Properties predicted by machine learning for known or invented materials (not first-principles results)

Calculations on NaCaHgSb (sodium calcium mercury antimonide) in F-43m with ML-r2SCAN meta-GGA (remark: without LO-TO splitting) yield a maximum zone-center phonon frequency (no LO-TO splitting) of 169 cm^-1.